Surrogate-model predictions

bulk hexagonal BN, aluminum on the boron site next to tungsten on the boron site / ML-estimated HSE06 / binding energy (positive if they attract) (Al_B(0) + W_B(+2) → Al_B–W_B(+2)) 0.37 eV
o-HfO2 (Pca21), complex of a Re atom occupying a Hf site and Zr on the Hf site / estimated HSE06 / binding energy of the pair in charge state +1 -0.01 eV
zinc-blende CdTe (F-43m), P_Te substitutional defect and I on the Te sublattice side by side / ML-predicted HSE06 / complex binding energy with E_F at the conduction band's bottom 0.38 eV
HfZrO4 (Pc), complex of C on the O site and a Re_Zr substitution, an ordered alloy / surrogate HSE06 / binding energy associated with C_O(-2) + Re_Zr(-1) → C_O–Re_Zr(-3) 0.39 eV
ZB InP, complex of C substituting for P and Cu at an In site / ML-HSE06 / binding energy (positive if they attract) (between neutral defects) 0.35 eV
4H-SiC (P63mc), F on C's site next to Te on C's site / surrogate HSE06 / binding energy, neutral complex from neutral partners 1.87 eV
argutite (GeO2), beryllium on the germanium site next to calcium in place of one germanium atom / surrogate HSE06 / fixed-charge binding energy (q = +1) 1.99 eV
diamond-cubic Ge, In on Ge's site next to O on Ge's site / ML-predicted HSE06 / charge-conserving binding energy for In_Ge(-1) + O_Ge(+1) → In_Ge–O_Ge(0) 1.41 eV